Estimated by a model fitted to DFT

[ML-r²SCAN+rVV10] Sr2NBr(0001)/Sc2Se3(001) interface: work of separation = 0.4 J m-2